Learned estimates of DFT results.

## monoclinic Na4Mn3Ni3Cl16 [#8]
ML-r²SCAN+U+rVV10 results
formation energy per atom: -1.5 eV per atom

## Y8Ge5Se [I-4]
ML-r²SCAN+rVV10 results
formation energy per atom: -1.1 eV per atom

## Cs2In21Sb8Pd2 [P4mm]
ML-r²SCAN+rVV10 results
formation energy per atom: -0.2 eV per atom

## orthorhombic NbBiTe2F4 [#71]
ML-DFT-r2SCAN results
formation energy per atom: -2.0 eV per atom

## orthorhombic BaYb2Se4 [#62]
ML-r²SCAN+rVV10 results
formation energy per atom: -2.1 eV per atom

## tetragonal RbAu4Sn4 [#137]
ML-r²SCAN+rVV10 results
formation energy per atom: -0.2 eV per atom

## trigonal V2WON2 [#156]
ML-DFT-r2SCAN results
formation energy per atom: -1.3 eV per atom

## monoclinic Pd4Au3Bi2 [#12]
ML-DFT-r2SCAN results
formation energy per atom: -0.1 eV per atom

## cubic AuMg3Te4 [#215]
ML-DFT-r2SCAN results
formation energy per atom: -0.7 eV per atom

## MgMn4Cr2Te12 [C2]
ML-r²SCAN+U+rVV10 results
formation energy per atom: -0.4 eV per atom

## orthorhombic Ti5Pd4Pt [#35]
ML-DFT-r2SCAN results
formation energy per atom: -0.6 eV per atom

## hexagonal BaPtBi [#194]
ML-DFT-r2SCAN results
formation energy per atom: -0.9 eV per atom